According to ML-r²SCAN, RbDyMo2O8 (P2/c) has a sub-bandgap reflectance of 0.09.
According to ML-HSE06, MgCd7Hg8S16 (Imma) has a sub-bandgap reflectance of 0.21.